Estimated by a model fitted to DFT

Pnma SnSe(100) on P42/mnm NiF2(100)
functional: ML-r2SCAN+rVV10
work of separation: 0.4 J/m²

Y(0001) on MoO2(010) (tugarinovite structure)
functional: ML-r2SCAN+rVV10
remark: this method has passed no lab check, and failed one on pairs that react
work of separation: 3.7 J/m²